Predictions of a model fitted to DFT for possibly hypothetical materials:

1. SrTeAl4 (Imm2): ML-r²SCAN E-modulus 69 GPa
2. Sc9Al3Ge6Mo8W2 (Pmmm): ML-r²SCAN volume per atom 17.2 Å³/atom